Output of a DFT surrogate for known or invented materials.

With ML-DFT-HSE06, we obtain for BaIrSn5 (space group P4/mmm) a predicted band gap of 0.00 eV.